Rough figures, taken from calculations and perturbed at random

monoclinic hafnium dioxide, W substitutional on Hf paired with a Sc substitutional on Hf; approximate HSE06; association energy (positive = bound) for (Sc(Hf)–W(Hf)) (q = -2) from Sc(Hf) (q = -1) + W(Hf) (q = -1) -0.08 eV
ZrSiO4 (I41/amd), P on Si's site next to interstitial H; approximate HSE06; association energy (positive = bound) for neutral pair from neutral constituents 2.69 eV
2H-molybdenum(IV) sulfide, O substitutional on S paired with a F substitutional on S; approximate HSE06; association energy (positive = bound) for (F(S)–O(S)) (q = +1) from F(S) (q = +1) + O(S) (q = 0) 0.18 eV
4H-silicon carbide, interstitial H paired with a P substitutional on Si; approximate HSE06; association energy (positive = bound) for neutral pair from neutral constituents 2.85 eV
corundum (aluminium oxide), missing O atom paired with a Ca substitutional on Al; approximate HSE06; association energy (positive = bound) for Fermi energy at mid-gap 1.74 eV
cubic indium sesquioxide, N substitutional on O paired with a Ga substitutional on In; approximate HSE06 (remark: the host may rearrange around Ga_In–N_O(+4)); association energy (positive = bound) for (Ga(In)–N(O)) (q = +4) from Ga(In) (q = 0) + N(O) (q = +4) 0.43 eV
silicon-I, substitutional Pt dopant paired with a substitutional Ga dopant; approximate HSE06; association energy (positive = bound) for (Ga(Si)–Pt(Si)) (q = -1) from Ga(Si) (q = -1) + Pt(Si) (q = 0) 0.65 eV
monoclinic IGZO (InGaZnO4) (P2/m, No. 10), Mg substitutional on Zn paired with a Li substitutional on Zn, ordered arrangement of the alloy atoms; approximate HSE06; association energy (positive = bound) for neutral pair from neutral constituents -0.55 eV
α-quartz silicon dioxide, P substitutional on Si paired with a N substitutional on O; approximate HSE06; association energy (positive = bound) for neutral pair from neutral constituents 5.66 eV
monoclinic zirconium oxide, interstitial H paired with an Y substitutional on Zr; approximate HSE06; association energy (positive = bound) for (Y(Zr)–H(i)) (q = +1) from Y(Zr) (q = 0) + H(i) (q = +1) -0.03 eV
CuAu-I ordered InGaAs2 (P-4m2), Sn on In's site next to interstitial H, an ordered alloy; approximate HSE06; association energy (positive = bound) for (Sn(In)–H(i)) (q = 0) from Sn(In) (q = +1) + H(i) (q = +1) + 2 e⁻ -0.21 eV
wurtzite gallium(III) nitride, P substitutional on N paired with a Ca substitutional on Ga; approximate HSE06 (remark: Ca_Ga–P_N(+5) can rearrange into a lower defect; Ca_Ga–P_N(+5) may not be converged; Ca_Ga–P_N can rearrange into a lower defect); association energy (positive = bound) for (Ca(Ga)–P(N)) (q = +5) from Ca(Ga) (q = +1) + P(N) (q = +1) + 3 h⁺ 3.19 eV